Surrogate-model predictions

Ni3S2(10-11) on top of Li3Sb(100) by estimated r2SCAN+rVV10 (remark: this method failed a lab check: work of separation) -> separation work 1.11 J m-2
V3Si(100) on top of WTe2(001) by estimated r2SCAN+rVV10 -> separation work 1.4 J m-2
P-3m1 La2O2S(01-11) on R-3m Sr2NI(10-11) by estimated r2SCAN+rVV10 -> separation work 0.53 J m-2
Pnma IrGe(001) on Pca21 ZrO2(100) by estimated r2SCAN+rVV10 (remark: this method failed a lab check: work of separation) -> separation work 1.09 J m-2